| compound | space group | theory | vibrational Helmholtz free energy at 50 K [meV atom⁻¹] |
|---|---|---|---|
| NaCsO | P4/nmm, tetragonal | ML-r2SCAN+rVV10 | 31 |